Machine-learning estimates, not calculations

Task: estimate the ML-estimated HSE06 result for the As_Al-K_Al pair in wurtzite AlN (remark: shallow levels aren't counted).
Answer: +1/0 level, VBM-referenced 1.13 eV

Task: estimate the ML-estimated HSE06 result for Mo substituting for Hf in the first coordination shell of Lu on the Hf sublattice in o-HfO2 (Pca21).
Answer: charge-conserving binding energy for Lu_Hf(-1) + Mo_Hf(+2) → Lu_Hf–Mo_Hf(+1) 0.44 eV

Q: What does ML-estimated HSE06 give for the nearest-neighbour configuration of Nb on the Ga sublattice and an interstitial N atom in alpha-GaN?
A: The Fermi-level-dependent binding energy at the conduction band's bottom is 1.52 eV.

Task: estimate the ML-estimated r2SCAN result for vacancy-mediated Nb diffusion in Ga2O3 (C2/m) (β-phase, on Ga's site, paired with a vacancy of Ga, charge -3).
Answer: hopping barrier for long-range diffusion 2.49 eV